Estimates, from a fitted model

Columns: ML-estimated Debye temperature [K]; ML-estimated Knoop hardness [GPa]; ML-estimated atomic volume [Å³/atom]
BaAlAg | 189 2.77 28.2
EuTe3Mo | 176 1.96 28.6
Ir3NiSi | 305 8.2 13.13
MnPd2In4 | 232 3.75 19.26
RhPb3 | 140 1.50 24.2
Mn3NiSi | 482 7.7 12.47
In0.93Pb0.07 | 114 0.51 26.6
P21/m CoPd2Sb2 | 252 4.42 17.37
LaSb12Ir4 | 255 5.7 24.1
Cd0.95Bi0.05 | 170 0.83 22.4
Re0.8Te0.2Br3.23 | 122 1.17 30.5
Cd2Os2N7 | 355 9.5 12.16
LiNiSb | 320 3.36 16.18
B2Cr3Lu | 555 13.1 11.65
Eu6Br7 | 159 0.97 33.5
SeGaRu2 | 299 5.3 15.22